- Y4AgGa3 (P4/mmm, No. 123): ML-r2SCAN meta-GGA interband ε2 (0.5 eV) 24.8
- CaIn3Pd4 (R-3m, No. 166): ML-r2SCAN meta-GGA interband ε2 (0.5 eV) 59
- Ni2SnGeAs6 (I-42d, No. 122): ML-r2SCAN meta-GGA interband ε2 (0.5 eV) 42.0
- Fe2Sn2Ge (Immm): ML-r2SCAN meta-GGA interband ε2 (0.5 eV) 55
- Ba2NiSbN (P4/mmm, No. 123): ML-r2SCAN+rVV10 interband ε2 (0.5 eV) 3.72
- Ba2Pt3Ge5 (Ibam, No. 72): ML-r2SCAN meta-GGA interband ε2 (0.5 eV) 74
- La2Ir4InSb3 (P-4m2, No. 115): ML-r2SCAN meta-GGA interband ε2 (0.5 eV) 44.3
- Ca2Pt4Ga3Cu (P-4m2, No. 115): ML-r2SCAN meta-GGA interband ε2 (0.5 eV) 74